Surrogate-model predictions for known or invented materials (not first-principles results)

La3TeO9In (P63, No. 173) by ML-DFT-r2SCAN -> electron-polaron binding energy Eb 142 meV
C3H6IN3O2 (C2/c) by ML-r2SCAN+rVV10 -> energy of the next conduction band above the lowest one 0.02 eV
AlAgSiSe4 (P2/m, No. 10) by ML-r2SCAN and r2SCAN+rVV10 -> highest polar longitudinal optical phonon frequency 461 cm-1
Bi2SnRh8 (R3, No. 146) by ML-DFT-r2SCAN -> reflectance at 650 nm 65.8 %